Rough figures, taken from calculations and perturbed at random.

The short answer is that the approximate DFT-HSE06 binding energy (positive if they attract) (between neutral defects) for Mo on the In site paired with F in an interstitial position (Mo_In–F_i) in cubic indium(III) oxide (remark: F_i can rearrange into a lower defect) is 2.86 eV.
Method: approximate DFT-HSE06; property: binding energy (positive if they attract) (between neutral defects); structure: antisite Zn on the Ga sublattice paired with a Ga vacancy defect (Zn_Ga–Vac_Ga) in IGZO (InGaZnO4) (P2/m, an ordered alloy) (remark: the host may rearrange around Zn_Ga–v_Ga(0); the host may rearrange around v_Ga(0); v_Ga can rearrange into a lower defect); value: about 1.84 eV.
Based on approximate DFT-HSE06, the binding energy (positive if they attract) (between neutral defects) for Ca on the Al site paired with H in an interstitial position (Ca_Al–H_i) in wurtzite aluminum nitride is estimated at 4.97 eV.
The short answer is that the approximate DFT-HSE06 binding energy (positive if they attract) (between neutral defects) for Al on the Zn site paired with N on the O site (Al_Zn–N_O) in wurtzite zinc oxide (P63mc) is 1.47 eV.
Density functional theory with approximate DFT-HSE06 puts the binding energy (positive if they attract) (between neutral defects) for Mg on the Al site paired with H in an interstitial position (Mg_Al–H_i) in wurtzite aluminum nitride (P63mc) at 4.5 eV.
At the approximate DFT-HSE06 level, the binding energy (positive if they attract) (between neutral defects) for F on O's site next to Na on Sn's site in α-SnO (P4/nmm) is about 1.21 eV.
For reference, the approximate DFT-HSE06 binding energy (positive if they attract) (between neutral defects) for In on the Sn site paired with Na on the Sn site (In_Sn–Na_Sn) in α-tin monoxide is about 0.1 eV.
Within approximate DFT-HSE06, the binding energy (positive if they attract) (between neutral defects) for Al on Si's site next to Cl on C's site in 4H-SiC (P63mc) comes to about 3.80 eV.
The value we adopt for the approximate DFT-HSE06 binding energy (positive if they attract) (between neutral defects) of Zr on the Ga site paired with Zr on the Ga site (Zr_Ga–Zr_Ga) in monoclinic gallium(III) oxide is about -0.9 eV.
Result for C on N's site next to Mn on Ga's site in wurtzite GaN (P63mc), approximate DFT-HSE06 level, binding energy (positive if they attract) (between neutral defects): 0.9 eV.
We consider Si on the Y site paired with H in an interstitial position (Si_Y–H_i) in bixbyite yttria, for which the approximate DFT-HSE06 binding energy (positive if they attract) (between neutral defects) is about 3.67 eV.
With the approximate DFT-HSE06 functional, the binding energy (positive if they attract) (between neutral defects) for C on the Si site paired with Zr on the Si site (C_Si–Zr_Si) in low quartz (silica) works out to about 0.1 eV.
When C on the O site paired with Hf on the Si site (C_O–Hf_Si) in α-quartz silica (P3221) is treated with approximate DFT-HSE06, the binding energy (positive if they attract) (between neutral defects) is about -0.6 eV.
Question: For Y on the Hf site paired with an O vacancy defect (Y_Hf–Vac_O) in o-hafnia (Pca21), what is the binding energy (positive if they attract) (between neutral defects) in approximate DFT-HSE06? Answer: 3.61 eV.
